Neural-network predictions for possibly hypothetical materials

ML-r2SCAN run on rhombohedral Zr₆Ag₇F₃₁ (R3̄, No. 148) finished: effective mass of holes = 35 m_0
ML-r²SCAN+rVV10 run on monoclinic CrSe₃ (P2₁/c, No. 14) finished: effective mass of holes = 1.9 m_0